## cubic ScPt(110) on chalcopyrite CaGeN₂(001)
ML-r2SCAN+rVV10 results
remark: this method failed a lab check
work per unit area to separate the interface into two free surfaces: 2.61 J m-2